Estimated by a model fitted to DFT

ML-estimated r2SCAN+rVV10 predicts that a CsCl-type NdHg(100)/cubic ScSb(100) junction has a work per unit area to separate the interface into two free surfaces of 1.52 J m⁻².

ML-estimated r2SCAN+rVV10 predicts that a cubic TiPtSn(100)/half-Heusler LiAlSi(110) junction has a work per unit area to separate the interface into two free surfaces of 2.09 J m⁻².

ML-estimated r2SCAN+rVV10 gives P6222 TaGe2(10-10) on P4/nmm Ba2OTe(001) (remark: this method failed a lab check: work of separation) a work per unit area to separate the interface into two free surfaces of 1.05 J m⁻².

ML-estimated r2SCAN+rVV10 gives SrMoO₃(110) covered by NiAl(110) (remark: this method has passed no lab check, and failed one on pairs that react) a reversible work per unit area to separate the interface into two free surfaces of 1.49 J m⁻².

ML-estimated r2SCAN+rVV10 predicts that P42/mnm IrO2(110) on P63/mmc Mg(10-10) has a work per unit area to separate the interface into two free surfaces of 3.72 J m⁻².

ML-estimated r2SCAN+rVV10 predicts that a rhombohedral NdAlO₃(112̄0)/rhombohedral GeTe(112̄0) junction has a work per unit area to separate the interface into two free surfaces of 0.61 J m⁻².

ML-estimated r2SCAN+rVV10 predicts that a tetragonal Mo₃B₂(100)/tetragonal YPO₄(110) junction (remark: this method failed a lab check: work of separation) has a work per unit area to separate the interface into two free surfaces of 1.22 J m⁻².

ML-estimated r2SCAN+rVV10 predicts that a tetragonal Sr₂Nb₅O₉(001)/brownmillerite Ba₂In₂O₅(100) junction (remark: this method failed a lab check: work of separation) has a work per unit area to separate the interface into two free surfaces of 2.04 J m⁻².

ML-estimated r2SCAN+rVV10 predicts that an orthorhombic SrRuO₃(010)/hexagonal Ti(101̄0) junction has a work per unit area to separate the interface into two free surfaces of 6.62 J m⁻².

ML-estimated r2SCAN+rVV10 predicts that a cubic ThN(110)/trigonal GeO₂(101̄1) junction (remark: this method failed a lab check: work of separation) has a work per unit area to separate the interface into two free surfaces of 3.43 J m⁻².

ML-estimated r2SCAN+rVV10 predicts that Fm-3m Rh(111) on Pnma Co2Si(001) has a work per unit area to separate the interface into two free surfaces of 4.75 J m⁻².

ML-estimated r2SCAN+rVV10 predicts that a hexagonal Ti(101̄0)/tetragonal Ag₂BaGeS₄(001) junction (remark: this method failed a lab check: work of separation) has a work per unit area to separate the interface into two free surfaces of 2.97 J m⁻².

ML-estimated r2SCAN+rVV10 gives a hexagonal ScB₂(112̄0)/orthorhombic SrBi₂Ta₂O₉(100) junction (remark: this method failed a lab check: work of separation) a work per unit area to separate the interface into two free surfaces of 3.5 J m⁻².

ML-estimated r2SCAN+rVV10 gives a cubic NaCl(100)/orthorhombic antiperovskite Ba₃GeO(010) junction a work per unit area to separate the interface into two free surfaces of 0.47 J m⁻².

ML-estimated r2SCAN+rVV10 gives a cubic TlBr(110)/scheelite-type SrZnF₄(001) junction a work per unit area to separate the interface into two free surfaces of 0.46 J m⁻².

ML-estimated r2SCAN+rVV10 gives a hexagonal LaBr₃(112̄0)/tetragonal BaHI(001) junction a work per unit area to separate the interface into two free surfaces of 0.31 J m⁻².